amorphous As44Te43Se13 was studied in ML-r2SCAN+D3 (remark: a learned potential made the glass), where its predicted gap without tail states equals 1.12 eV.
amorphous Ge₅₂Sb₆S₄₂ was studied in ML-r2SCAN+D3 (remark: a learned potential made the glass), where its predicted gap without tail states equals 1.39 eV.
Within ML-r²SCAN, amorphous 78SiO₂·14Ta₂O₅·7.9Sc₂O₃ (remark: a learned potential made the glass) is found to have a predicted gap with tail states of 4.02 eV.
Within ML-r²SCAN, amorphous 51.8SiO₂·20.5Al₂O₃·27.7SrO (remark: a learned potential made the glass) is found to have a predicted gap with tail states of 4.35 eV.
Within ML-HSE, amorphous 61.7SiO₂·13Al₂O₃·10.5Ta₂O₅·14.8MgO (remark: a learned potential made the glass) is found to have a predicted gap with tail states of 5.12 eV.
amorphous As46Sb24Se30 was studied in ML-HSE (remark: a learned potential made the glass), where its predicted gap without tail states equals 1.59 eV.
amorphous 47.7Al₂O₃·39.3La₂O₃·13.1SiO₂ was studied in ML-r²SCAN (remark: a learned potential made the glass), where its predicted gap with tail states equals 4.17 eV.
Within ML-HSE, amorphous Sn₁₅Te₆₀Se₂₅ (remark: a learned potential made the glass) is found to have a predicted gap without tail states of 1.26 eV.
Within ML-HSE, amorphous Sb85Y15 oxide (remark: a learned potential made the glass) is found to have a predicted gap with tail states of 3.59 eV.
amorphous 74SiO₂·26TiO₂ was studied in ML-HSE (remark: a learned potential made the glass), where its predicted gap with tail states equals 4.95 eV.
amorphous Si56Ti24Y20 oxynitride with 6% N was studied in ML-HSE (remark: a learned potential made the glass), where its predicted gap with tail states equals 4.04 eV.
amorphous As₃₈Sb₁₈Se₄₄ was studied in ML-r2SCAN+D3 (remark: a learned potential made the glass), where its predicted gap without tail states equals 1.46 eV.